Output of a DFT surrogate for materials that may not exist.

Q: What does ML-r2SCAN+rVV10 give for orthorhombic CsYMnTe3 in Cmcm (at 300 K)?
A: The monoisotopic lattice thermal conductivity is 1.17 W/mK.

Q: What does ML-r2SCAN+U give for Ba2Sm2Cu2Ti2O11 in Pmc21 (remark: without LO-TO splitting)?
A: The top zone-centre optical mode is 766 cm-1.

Task: estimate the ML-r²SCAN result for orthorhombic PbCuScSe3 in Cmcm.
Answer: r2SCAN electronic dielectric constant 11.4

Q: What does ML-r2SCAN+rVV10 with HSE06 band edges give for the LiCl (001) (rock salt structure)/In (101) interface?
A: The n-SBH is 3.65 eV.

Task: estimate the ML-r2SCAN on a learned potential's paths result for diffusion of interstitial Ga in hexagonal YGa2 in P6/mmm (path: the easiest).
Answer: Em 0.42 eV

Q: What does ML-r2SCAN+rVV10 give for a-As33Se26Sb22P19 (remark: a learned potential made the glass)?
A: The formation energy is 0.05 eV/atom.

Q: What does ML-r²SCAN give for amorphous Fe71Mg16Ba13 (remark: a learned potential made the glass)?
A: The mass density is 5.54 g/cm³.

Task: estimate the ML-r2SCAN+rVV10 with HSE06 band edges result for Mn3Ga (001) on top of cubic GeTe (111) (remark: this method failed a lab check).
Answer: n-SBH 0.16 eV

Q: What does ML-r²SCAN give for Ba2MnZrSe5 in Cmc21?
A: The modulus of rigidity (G) is 20.6 GPa.

Task: estimate the ML-r2SCAN+rVV10 result for tetragonal Rb3K4O2I3 in P4/n.
Answer: CBM effective mass 0.39 m0

Q: What does ML-r2SCAN+D3 give for amorphous S30Ge13Se57 (remark: a learned potential made the glass)?
A: The formation energy is -0.04 eV/atom.

Q: What does ML-r²SCAN give for tetragonal WPt2O in P4/mmm?
A: The modulus of rigidity (G) is 98 GPa.